Surrogate-model predictions:

Calculations on ZrNbAs11 (space group C2/m) with ML-r²SCAN yield a states at the Fermi level of 0.29 per eV per atom.

Calculations on strontium palladium dysprosium arsenide (Sr$_3$Pd$_4$Dy$_2$As$_2$) (space group P$\bar{3}$m1, #164) with ML-r²SCAN yield a states at the Fermi level of 0.28 per eV per atom.

With ML-r²SCAN, we obtain for uranium cobalt germanide (U$_3$Co$_2$Ge$_7$) (space group Cmmm, #65) a states at the Fermi level of 0.52 per eV per atom.

Calculations on intermetallic Nb$_2$WAu (space group P4/nmm, #129) with ML-r²SCAN yield a states at the Fermi level of 0.69 per eV per atom.

With ML-r²SCAN, we obtain for palladium sulfide (Pd$_3$S$_4$) (space group Cmmm, #65) a states at the Fermi level of 0.23 per eV per atom.

With ML-r²SCAN, we obtain for intermetallic SrPd$_6$Sn$_{12}$ (space group R$\bar{3}$m, #166) a states at the Fermi level of 0.37 per eV per atom.

With ML-r²SCAN, we obtain for intermetallic CaAl$_2$Sn$_2$ (space group P4/nmm, #129) a states at the Fermi level of 0.29 per eV per atom.

With ML-r²SCAN, we obtain for rhodium zinc germanide (Rh$_2$Zn$_2$Ge) (space group P4/mbm, #127) a states at the Fermi level of 0.46 per eV per atom.